Surrogate-model predictions

| formula | functional | work of separation [J/m²] |
|---|---|---|
| cubic TaN(100)/YZn(100) | ML-r2SCAN+rVV10 | 2.81 |
| LiZn(110)/hexagonal Co(0001) | ML-r2SCAN+rVV10 | 3.09 |